Surrogate-model predictions

TiN(001) on V-terminated SrVO₃(001) (cubic perovskite type)
functional: ML-predicted r2SCAN+rVV10
remark: this method has passed no lab check, and failed one on pairs that react
ideal work of separation: 1.63 J m-2

tetragonal ZnF₂(100)/rock-salt NaH(100) stack
functional: ML-predicted r2SCAN+rVV10
ideal work of separation: 0.51 J m-2

W(110) on LaGaO₃(120) (orthorhombic perovskite type)
functional: ML-predicted r2SCAN+rVV10
remark: this method failed a lab check: a work of adhesion's change between two substrates
ideal work of separation: 2.06 J m-2

tetragonal ZnP₂(001)/orthorhombic Ca₂SiO₄(100) stack
functional: ML-predicted r2SCAN+rVV10
ideal work of separation: 0.96 J m-2

Ni(111) on Mo5Si3(101) (W5Si3 structure)
functional: ML-predicted r2SCAN+rVV10
remark: this method has passed no lab check, and failed one on pairs that react
ideal work of separation: 4.26 J m-2

P-3m1 HfTe2(0001) on Ibam Ba2ZnSb2(110)
functional: ML-predicted r2SCAN+rVV10
remark: this method failed a lab check: work of separation
ideal work of separation: 0.45 J m-2

monoclinic Ni₅Ge₃(110)/cubic ScS(100) stack
functional: ML-predicted r2SCAN+rVV10
ideal work of separation: 1.85 J m-2

tetragonal LuPO₄(110)/monoclinic TiS₃(001) stack
functional: ML-predicted r2SCAN+rVV10
ideal work of separation: 0.23 J m-2

hexagonal PtSn(10-11)/hexagonal BeO(10-10) stack
functional: ML-predicted r2SCAN+rVV10
remark: this method failed a lab check: work of separation
ideal work of separation: 0.77 J m-2

CuZn(110) on Ta₃N₅(110) (pseudobrookite type)
functional: ML-predicted r2SCAN+rVV10
remark: this method failed its lab check
ideal work of separation: 1.19 J m-2

I4/mcm Co2B(211) on Pnma SnSe(100)
functional: ML-predicted r2SCAN+rVV10
remark: this method failed a lab check: work of separation
ideal work of separation: 1.34 J m-2

orthorhombic NiSi(011)/hexagonal MoC(11-20) stack
functional: ML-predicted r2SCAN+rVV10
ideal work of separation: 4.15 J m-2